According to ML-r²SCAN+rVV10, amorphous Ag₆₃As₃Te₃₄ (remark: a learned potential made the glass) has a formation energy relative to the pure elements of 0.04 eV atom⁻¹.
At the ML-DFT (r2SCAN) level, Be₃P₄Sb₂ (P2₁/c) (300 K) shows an isotope-pure lattice thermal conductivity (LTC) of 16.4 W m⁻¹ K⁻¹.
At the ML-r²SCAN+rVV10 level, a (101̄)-oriented surface of AuKPSSe₂ (C2/m) shows a surface energy σ of 0.26 J m⁻².
According to an ML model of the study of adsorption in HSE06 (starting from r²SCAN's structures), a (130)-oriented surface of N₂SZr₄ (Cmcm) has an energy of sulfur adsorption with the Heyd–Scuseria–Ernzerhof (HSE06) functional of -3.47 eV.
At the ML-hybrid DFT (HSE06) level, a N-for-O substitution in double perovskite Ca₃O₆Te (remark: further charges may be stable) shows a trap level E_t − E_v (0/-) of 2.55 eV.
At the ML-r²SCAN+rVV10 level, AgMg(110)/SrMoO₄(001) (scheelite structure) (remark: this method failed a lab check) shows a W_sep of 0.72 J m⁻².
At the ML-hybrid DFT (HSE06) level, Li₄OPd₂SSe₂ (Cc) shows an estimated VBM–CBM gap of 1.60 eV.
At the ML-hybrid DFT (HSE06) level, N on O's site in Bi6SeO12 (R-3) (remark: further charges may be stable) shows a trap level E_t − E_v (0/-) of 1.27 eV.
According to ML-hybrid DFT (HSE06), CaCdN₃Ta (Cc) has an ε_s of 11.3.
At the ML-hybrid DFT (HSE06) level, Ge₅Se₄Te (R3m) shows an estimated VBM–CBM gap of 0.51 eV.
At the ML-r²SCAN with HSE06 band edges level, a NiAs contact to Ge(100) (remark: this method failed a lab check) shows a Schottky barrier Φ_n of 0.60 eV.
According to ML-HSE06+D3, Al₈Hg₈La₇NdSe₃₂ (P1̄) (remark: 4f levels left out) has an estimated VBM–CBM gap of 2.24 eV.